Estimates for ideal, clean interfaces

Formula  Theory  Work of separation [J m-2]
V₂B₃(010)/antimony(0001)  estimated r2SCAN+rVV10  2.05
P21/c SrBiO3(011) on P63mc InN(10-10)  estimated r2SCAN+rVV10  1.24